Approximate values from a learned model for possibly hypothetical materials (not simulated directly):

Calculations on GaAu₂Mg (space group P6₃/mmc, no. 194) with ML-DFT-r2SCAN yield an intrinsic resistivity at 300 K of 8.5 μΩ cm.